Estimates from a network trained on simulations for real and hypothetical materials (not first-principles results).

[ML-r2SCAN+rVV10] AgSc2AsSe2 (021) surface (space group Cm): surface energy σ = 0.7 J/m^2
[ML-r2SCAN+rVV10 with HSE06 band edges] film of Fm-3m Al(110) on P4/nmm NaMgAs(001) (remark: this method failed a lab check): ΦBn = 0.6 eV
[ML-r2SCAN+rVV10] CsAg6Te2Se9 (space group I4mm): plasma frequency = 2.3 eV
[ML-r2SCAN with hybrid band edges] a-Si0.8Zn0.2O1.8/ML WS2 interface (remark: a learned potential made the glass; this method failed a lab check): conduction-edge offset (insulator relative to the semiconductor) = 1.9 eV
[ML-r2SCAN+rVV10] glassy 20.5In2O3–31.3SnO2–26.5SiO2–21.7ZnO (mol%) (remark: a learned potential made the glass): mass density = 5.6 g/cm3
[ML-r2SCAN+rVV10] amorphous Ni53La35Si12 oxide (remark: a learned potential made the glass): ΔE_form = -2.7 eV atom⁻¹
[ML-DFT (r2SCAN)] RbUVO6 (space group P21/c), (021) surface, from the bulk band edges: ionisation energy = 7.0 eV
[ML-r2SCAN with HSE06's shift] amorphous Y75Mo25 oxynitride with 20% N (remark: a learned potential made the glass; this method failed a lab check): estimated Tauc-plot optical bandgap = 3.5 eV
[ML-hybrid DFT (HSE06)] CdGe64 (space group P-43m): estimated Eg = 0.5 eV
[ML-r2SCAN+rVV10] monolayer PbI2 on Fe(110): rigid work of separation = 1.3 J/m^2
[ML-DFT (r2SCAN)] Li3B3C20 (space group Pm-3n): bulk modulus B0 = 205 GPa
[ML-r2SCAN+rVV10] IrSiO4 (001) surface (space group Cmcm): ionisation energy = 6.2 eV
[ML-DFT (r2SCAN)] Ca2TiO4 (space group Pbam): modulus of rigidity (G) = 82 GPa
[ML-r2SCAN+rVV10] CdAl2Se2S2 (100) surface (space group C2): ionisation energy = 6.4 eV
[ML-DFT (r2SCAN)] SrMg7Te8 (space group Pnma): estimated Eg = 2.5 eV
[ML-r2SCAN with HSE06's shift] amorphous La56Hf29Co15 oxide (remark: a learned potential made the glass; this method failed a lab check): estimated Tauc-plot optical bandgap = 4.4 eV
[ML-DFT (r2SCAN)] Mo alloyed with Br (T = 600 K): free energy of solute segregation to grain boundaries = -1.7 eV
[ML-r2SCAN+rVV10] Ti(0001)/BaO(001) (remark: this method failed a lab check): interface separation energy = 1.6 J/m^2
[ML-DFT (r2SCAN)] ZrPtMg2Si (space group Amm2): estimated Eg = 0.0 eV
[ML-r2SCAN+rVV10 with HSE06 band edges] film of P-6m2 WN(10-12) on C2/c Lu2SiO5(10-1) (remark: this method failed a lab check): ΦBn = 2.1 eV
[ML-DFT (r2SCAN)] LiAs3RuRh3 (11-20) surface (space group R3m): E_ads(F) from r2SCAN = -0.9 eV
[ML-r2SCAN+rVV10 with HSE06 band edges] Os(0001)/YAlO3(100): ΦBn = 3.5 eV
[ML-r2SCAN+rVV10] amorphous Y51Ba28In21 oxide (remark: a learned potential made the glass): mass density = 5.4 g/cm3
[ML-DFT (r2SCAN)] Dy7Mn24Nb2Si8 (space group P4mm): formation energy = -0.3 eV atom⁻¹